Output of a DFT surrogate for possibly hypothetical materials (not simulated directly):

Sc3O3(OH)S (R-3m) by ML-G0W0 with spin-orbit coupling => predicted bandgap 3.91 eV
CsKSr$_2$Bi$_2$ (P4mm) by ML-hybrid DFT (HSE06) => predicted bandgap 1.31 eV
Rb$_{15}$Ce$_5$Sb$_4$P$_6$O$_{40}$ (Pc) by ML-hybrid DFT (HSE06) => predicted bandgap 3.26 eV
Bi$_3$PON$_4$ (I4/mcm) by ML-hybrid DFT (HSE06) => predicted bandgap 1.09 eV
La$_3$Zn$_3$Ga$_2$ (Cmcm) by ML-hybrid DFT (HSE06) => predicted bandgap 0.00 eV
NaLiCa$_2$Cl$_6$ (I$\bar{4}$) by ML-hybrid DFT (HSE06) => predicted bandgap 6.97 eV
BaLa$_3$Cr$_2$NiO$_{13}$ (P31m) by ML-hybrid DFT (HSE06) => predicted bandgap 1.90 eV
rubidium niobate (Cc) by ML-hybrid DFT (HSE06) => predicted bandgap 4.14 eV
LaSc$_3$S$_6$ (P2$_1$/m) by ML-hybrid DFT (HSE06) => predicted bandgap 1.57 eV
Cs2LaLuS4 (P-3m1) by ML-HSE06 with spin-orbit coupling => predicted bandgap 3.11 eV
CuSeS (Pmn21) by ML-hybrid DFT (HSE06) => predicted bandgap 0.00 eV
Li$_3$TaTe$_4$ (P1) by ML-GW (G₀W₀@r2SCAN) => predicted bandgap 2.26 eV
C$_{11}$H$_{12}$O$_2$ (P$\bar{1}$) by ML-hybrid DFT (HSE06) => predicted bandgap 4.09 eV
Be$_4$BCl$_3$F$_8$ (Amm2) by ML-G0W0 with spin-orbit coupling => predicted bandgap 9.29 eV
LiAlP$_2$Se$_6$ (P$\bar{3}$1c) by ML-hybrid DFT (HSE06) => predicted bandgap 2.69 eV
Pt$_2$GaSe$_5$F (Pnma) by ML-hybrid DFT (HSE06) => predicted bandgap 1.29 eV
Li$_2$Tl$_2$Sb$_8$PdF$_{14}$ (P$\bar{1}$) by ML-hybrid DFT (HSE06) => predicted bandgap 1.71 eV
Zr$_3$GeBiO$_{10}$ (P1) by ML-hybrid DFT (HSE06) => predicted bandgap 1.87 eV
ZnBiSe (I4/mmm) by ML-hybrid DFT (HSE06) => predicted bandgap 0.00 eV
MgLaFeVO$_6$ (Pc) by ML-hybrid DFT (HSE06) => predicted bandgap 2.41 eV
triclinic Sn6Ge16IrSbO48 (P1) by ML-hybrid DFT (HSE06) => predicted bandgap 1.98 eV
Na$_2$BeSnSb$_2$ (P3m1) by ML-hybrid DFT (HSE06) => predicted bandgap 0.72 eV
PtAu2CrO6 (Imma) by ML-hybrid DFT (HSE06) => predicted bandgap 0.05 eV
MgHf$_2$N$_2$Se$_2$ (R$\bar{3}$m) by ML-hybrid DFT (HSE06) => predicted bandgap 2.00 eV